| Formula | Symmetry | System | Method | Remark | Result |
|---|---|---|---|---|---|
| Mg3Zr electrode on a-Al2O3 | - | - | ML-r²SCAN | a learned potential made the glass; this method failed a lab check | WF_eff 3.39 eV |
| Pd13B2 | P-1 | (11-2) surface | ML-RPBE | - | WF 4.83 eV |
| a-Si-La-Mg-Ti-O (cation ratio Si:La:Mg:Ti = 81:8:6:5) | - | - | ML-r²SCAN | a learned potential made the glass | formation energy per atom (ΔEf) -2.99 eV per atom |
| crystalline Nb3WC4 electrode on a-ZrO2 | - | - | ML-r²SCAN | a learned potential made the glass; this method failed a lab check | WF_eff 4.05 eV |
| ordered Al0.125Ga0.875N | Cm | - | ML-r2SCANh | - | static relative permittivity 9.3 |
| LiScSnO4 | Pnma | (010) surface | ML-r²SCAN | - | ionization energy 6.45 eV |
| Rb2TlNpO6 | I4/mmm | - | ML-r²SCAN | - | effective mass of a hole (m*h) 2.37 m₀ |
| HgSc2O4 | Fd-3m | (211) surface | ML-r²SCAN | - | specific surface energy 1.25 J m-2 |
| Rb2UWSb2Se12 | P2 | - | ML-r²SCAN | - | average lattice thermal conductivity κL at 300 K without isotope scattering (Boltzmann transport equation, r2SCAN) 0.37 W/mK |
| amorphous 55.4SiO₂–35.9ZrO₂–8.7P₂O₅ (mol%) | - | - | ML-r²SCAN | a learned potential made the glass | static dielectric constant 7.29 |
| interface of Sr0.5Pb0.5Hf0.75Ge0.25O3 with CaSnO3, coherently strained to (001)-oriented PbZr0.25Sn0.75O3 | - | - | an ML model of a dielectric-dependent hybrid+SOC | this method failed a lab check | valence band offset Ev(Sr0.5Pb0.5Hf0.75Ge0.25O3) − Ev(CaSnO3) 1.37 eV |
| Ta3SClBr6 | R32 | - | ML-r2SCAN+rVV10 | - | ΔEf -1.16 eV per atom |
| Tl2HBrNCl | C2/m | at 300 K | ML-r2SCAN+rVV10 | - | κ_lat without phonon-isotope scattering 0.68 W/mK |
| MoPd4Pt5 | P4/mmm | - | ML-r²SCAN | - | ΔEf -0.12 eV per atom |
| CaMgP2O7 | P-1 | vanadium replacing magnesium, in the growth that favours it most | ML-r2SCAN with HSE06 band edges | further charges may be stable | E_form (EF at midgap) 0.43 eV |
| amorphous tantalum hafnium silicon niobium oxide (Ta0.51Hf0.23Si0.19Nb0.07O2.29) | - | - | ML-r²SCAN | a learned potential made the glass | static dielectric constant 14.1 |
| Tl4Zn2SiTeSe5 | C2/c | - | ML-r2SCAN+rVV10 | - | conduction-band effective mass 0.41 m₀ |
| a-Te-Ge-As-S (35 at.% Ge, 17 at.% As and 9 at.% S, balance Te) | - | - | ML-r2SCAN with HSE06's shift | a learned potential made the glass; this method failed a lab check | estimated E_Tauc 0.57 eV |
| BeSiN2 | Pna21 | phosphorus replacing silicon (P_Si) | ML-r2SCAN with HSE06 band edges | further charges may be stable | (0/1-) defect level above the top of the valence band 5.51 eV |
| Rh3Sc2Se2 | C2/m | (001) surface | ML-RPBE | - | E_ads(H) from RPBE -0.27 eV |
| TiAl(101)/Ta2Si(112) (CuAl2 type) interface | - | - | ML-r2SCAN+rVV10 | this method failed a lab check | ideal work of separation 3.76 J m-2 |
| amorphous SiO2/HfO2 with an oxide layer of 75% La and 25% Eu | - | - | ML-r²SCAN | a learned potential made the glass; this method failed a lab check; the HfO2 is largely crystalline | threshold-voltage change (ΔVTH) -0.597 V |
| RuGaAl | I4mm | (001) surface | ML-r²SCAN | - | specific surface energy 1.79 J m-2 |
| YGa6/Cd2SeTe(001) interface | - | - | ML-r²SCAN | - | γ_int -0.35 J m-2 |